Surrogate-model predictions

Crystal & Method & Work of separation [J/m²] \\
\hline
Hf$_2$Ge(112)/Li(100) junction & ML-predicted r²SCAN+rVV10 & 1.88 \\
MnGa(001)/Mo$_5$Si$_3$(110) junction & ML-predicted r²SCAN+rVV10 & 4.06 \\
P21/m ZrTe3(10-1) on Fm-3m Au(100) & ML-predicted r²SCAN+rVV10 & 1.2 \\
Im-3m Fe(110) on Fm-3m Pd(111) & ML-predicted r²SCAN+rVV10 & 4.4 \\